Properties predicted by machine learning for real and hypothetical materials (not first-principles results)

| Formula | Space group | Theory | Im ε_inter at ħω = 0.5 eV |
|---|---|---|---|
| TaCo2Ge3S6 | Pm, No. 6 | ML-r2SCAN+rVV10 | 8.4 |